Learned estimates of DFT results (not calculations):

Calculations on LaCdGaTiO6 in No. 7 with ML-r²SCAN yield a heat of formation of -2.7 eV/atom.

Calculations on Zn3InGaO6 in No. 114 with ML-r²SCAN yield a heat of formation of -1.8 eV/atom.

Calculations on Ba4ZrN4 in No. 166 with ML-r²SCAN yield a heat of formation of -1.0 eV/atom.

Calculations on SrMgBiI in P-3m1 with ML-r2SCAN+rVV10 yield a heat of formation of -1.1 eV/atom.

With ML-r²SCAN, we obtain for Ti2GeN4 in No. 65 a heat of formation of -1.0 eV/atom.

With ML-r²SCAN, we obtain for Cd3ZnS4 in No. 166 a heat of formation of -0.7 eV/atom.

Calculations on BeCdGe2As4 in No. 121 with ML-r²SCAN yield a heat of formation of -0.1 eV/atom.

With ML-r2SCANh, we obtain for ZnScGaTiO6 in P2/m a heat of formation of -2.8 eV/atom.

Calculations on GeNi3 in No. 59 with ML-r²SCAN yield a heat of formation of -0.2 eV/atom.

With ML-r²SCAN, we obtain for La4Mn2Zn5 in No. 10 a heat of formation of -0.2 eV/atom.

With ML-r²SCAN, we obtain for Be17Hf17TaRh36 in No. 166 a heat of formation of -0.9 eV/atom.

Calculations on CaHf(BO3)2 in No. 148 with ML-HSE yield a heat of formation of -3.1 eV/atom.